Machine-learning estimates, not calculations

trigonal TiSe$_{2}$(0001)/orthorhombic Rb$_{2}$ZnCl$_{4}$(001) interface | ML-predicted r²SCAN+rVV10 (remark: this method failed a lab check: work of separation) | work per unit area to separate the interface into two free surfaces 0.21 J m-2
hexagonal V$_{2}$AlC(0001)/tetragonal Ta$_{5}$Si$_{3}$(101) interface | ML-predicted r²SCAN+rVV10 | work per unit area to separate the interface into two free surfaces 5.19 J m-2